Learned estimates of DFT results for known or invented materials (not simulated directly)

We ran ML-r²SCAN on a (21-30)-oriented surface of GdCu₁₈In₉Ga₈O₃₆ in P3m1 and found that its ionization energy is 4.81 eV.
We ran ML-r²SCAN on a (10-10)-oriented surface of Sc₄AlInSe₂ in P-6m2 and found that its adsorption energy of H by r2SCAN is -0.64 eV.
When Sc₆Zn₂Pd₅Ru₅ in P4₂/ncm is calculated with ML-r²SCAN, the plasma frequency is 3.87 eV.
We ran ML-r²SCAN on amorphous Ge72Sc28 oxide (remark: a learned potential made the glass) and found that its static dielectric constant is 9.7.
When PbLuCuSe₃ in Ima2 is calculated with ML-r²SCAN, the hole mass is 0.93 m_e.
When Cmcm zirconium disilicide (001)/Fd-3m MgCu₂(111) is calculated with ML-r2SCAN+rVV10 (remark: this method failed a lab check), the work of separation is 2.87 J/m².
When Ca3Pt4Al2 in C2/m is calculated with ML-r²SCAN, the formation energy is -1.05 eV/atom.
We ran ML-r²SCAN on Rh4AuIn3 in P4/mmm and found that its phonon-limited resistivity at 300 K is 9.1 μΩ cm.
When a Pmn2₁ copper selenophosphate (010)/R-3m La₂GeI₂(0001) heterostructure, coincidence cell 2 is calculated with ML-r2SCAN+rVV10 with HSE06 band edges, the valence offset (film less substrate) is -0.12 eV.
We ran ML-r²SCAN on Hf₂CoIrAs₂ in Pm and found that its hole mass is 0.59 m_e.
We ran ML-HSE06+SOC on GaAs0.5Sb0.5/AlAs0.0625P0.9375 on GaAs(001) (remark: this method failed a lab check) and found that its electron barrier from the first layer into the second is -0.51 eV.
When Cu₂InGaO₄ in P-3m1 is calculated with ML-HSE06, the predicted band gap is 1.82 eV.